Within ML-r2SCAN, Co₇Ge₆Nb₄ (P4₂/n, No. 86) (remark: without LO-TO splitting) is found to have a highest zone-center phonon of 320 cm⁻¹.
the ordered Hf₀.₇₅Ti₀.₂₅O₂(0 0 1) surface (I4̄2m, No. 121) (from the bulk band edges) was studied in ML-r2SCAN+U, where its ionization energy equals 8.16 eV.
Within ML-r2SCAN+rVV10, Cd₄NaP₃ (R3̄m, No. 166) (remark: without LO-TO splitting) is found to have a highest zone-center phonon of 280 cm⁻¹.
Al2Mo3N6 (P6322) was studied in ML-r2SCAN, where its estimated band gap equals 0.64 eV.
Within ML-r2SCAN+rVV10 with HSE06 band edges, a Se vacancy defect in P₂Sc₂Se₆ (P2₁/c, No. 14) (under the most favorable growth conditions for the defect) (remark: further charges may be stable) is found to have a formation energy with Fermi level in mid gap of 1.09 eV.
Within ML-r2SCAN+rVV10 with HSE06 band edges, ML WSi₂N₄ contacted by Zr (101̄0) (remark: this method failed a lab check) is found to have an electron barrier of 0.23 eV.
Within ML-r2SCAN+rVV10, AsCa₂SbZn (P2₁/m, No. 11) is found to have a hole mass of 0.217 m_e.
AsLa₂N (R3̄m, No. 166) was studied in ML-HSEsol, where its estimated band gap equals 0.16 eV.
Within ML-r2SCAN, the MoPt₃Sn₄(0 0 1) surface (Fddd, No. 70) is found to have a surface energy of 1.08 J/m².
InO₁₂Sb₃Se₂ (Pbcn, No. 60) was studied in ML-r2SCAN, where its formation energy equals -1.18 eV per atom.
Within ML-r2SCAN, amorphous As10Nb3Sb6Se81 (remark: a learned potential made the glass) is found to have a static dielectric constant of 11.7.
Within ML-r2SCAN, BiO₁₈Sc₉Tl₂ (P2₁/c, No. 14) (remark: without LO-TO splitting) is found to have a highest zone-center phonon of 676 cm⁻¹.
Within ML-r2SCAN+rVV10 with HSE06 band edges, Cu substituting for Zn in TeZn (P6₃mc, No. 186) (remark: further charges may be stable) is found to have a transition level above valence band (0/-1) of 0.20 eV.
A Ba vacancy defect in Ba₉In₂O₁₇S₄Ti₄ (Pnma, No. 62) was studied in an ML model of the study of a defect (r2SCAN, against HSE06's band edges, with one trapped carrier's self-interaction removed) (remark: further charges may be stable), where its defect's formation energy in mid-gap, under the growth that favours it equals 0.50 eV.
amorphous Si-Sc-O-N (cation ratio Si:Sc = 73:27, N/(N+O) = 0.12) was studied in ML-r2SCAN (remark: a learned potential made the glass), where its formation energy equals -2.84 eV/atom.
amorphous titanium zirconium silicon hafnium oxide (Zr/(Ti+Zr+Si+Hf) = 0.32, Si/(Ti+Zr+Si+Hf) = 0.16, Hf/(Ti+Zr+Si+Hf) = 0.12) was studied in ML-r2SCAN with HSE06's shift (remark: a learned potential made the glass; this method failed a lab check), where its estimated Tauc gap equals 4.34 eV.
Within ML-r2SCAN, largely disordered Sc3Ca on amorphous Al2O3 with 2 O/nm² between them (remark: a learned potential made the glass) is found to have a unrelaxed work of separation of 4.13 J/m².
Within ML-r2SCAN+rVV10, an Al (001)/NiGe (111) (MnP type) stack (remark: this method failed a lab check) is found to have a work of separation of 2.31 J/m².
Within ML-r2SCAN+rVV10, monolayer PtSe2 on TaC(100) is found to have a unrelaxed work of separation of 1.10 J/m².
Within ML-r2SCAN+rVV10, amorphous As–Sb–Te (10 at.% As, 26 at.% Sb and 64 at.% Te) (remark: a learned potential made the glass) is found to have a Young's modulus of 20.7 GPa.
A neutral Te vacancy defect in AgTe₄ThY (P2₁/m, No. 11) (Te-rich growth conditions) was studied in ML-r2SCAN+rVV10, where its formation energy equals 2.28 eV.
Mg on Ga's site in Ga7AlAs8 (F-43m) was studied in ML-r2SCAN with HSE06 band edges (remark: further charges may be stable), where its transition level above valence band (0/-1) equals 0.02 eV.
GeLa₆S₅ (P3̄c1, No. 165) was studied in ML-r2SCAN, quasi-harmonic to first order, where its mean linear thermal expansion at 300 K by r2SCAN equals 10.5 10⁻⁶/K.
Si diffusion via vacancies in Si₄V₂Y₃Zr₆ (P4/mbm, No. 127) (path: the easiest) was studied in ML-r2SCAN on a learned potential's paths, where its migration barrier equals 2.02 eV.
Within an ML model of a dielectric-dependent hybrid + SOC, SrTiO3/Sr0.5Pb0.5TiO3 on GdScO3(001) (remark: this method failed a lab check) is found to have an electron barrier from the first layer into the second of -0.09 eV.
Within ML-r2SCAN, Ca₂Cu₃La₂MgPd (Pmma, No. 51) is found to have a shear modulus of 17.9 GPa.
Nb substituting for Ti in O₅TiY₂ (Pnma, No. 62) was studied in ML-DD-RSH-CAM (remark: further charges may be stable), where its transition level above valence band (+1/0) equals 5.07 eV.
Within ML-r2SCAN with HSE06's shift, amorphous HfLiOx (Hf:Li = 97:3) (remark: a learned potential made the glass; this method failed a lab check) is found to have an estimated Tauc gap of 5.47 eV.
La₂O₅Pb₂ (P4₂/m, No. 84) was studied in ML-r2SCAN+U, where its electron effective mass equals 0.76 electron masses.
Within ML-r2SCAN+rVV10 with HSE06 band edges, R-3 MnTiO3(0001) on R-3m Sr3V2O8(0001) is found to have a valence offset (film less substrate) of 1.57 eV.
Ir₂Ti₃Zn₃ (P6̄2m, No. 189) was studied in ML-r2SCAN, where its plasma frequency equals 3.29 eV.
Within ML-r2SCAN+rVV10 with HSE06 band edges, the Cs₂TeBr₆ (100) (Fm3̄m)/InP (110) (F4̄3m) heterojunction, coincidence cell 2 is found to have a valence offset (film less substrate) of -1.26 eV.